Estimates for ideal, clean interfaces

R-3m Pt2Te3(0001) on P63/mmc Re(10-10) was studied in ML-r2SCAN+rVV10, where its interfacial work of separation equals 1.96 J m-2.